AlNGa5 [P4/mmm], (100) surface by ML-r²SCAN => surface energy σ 0.5 J m⁻²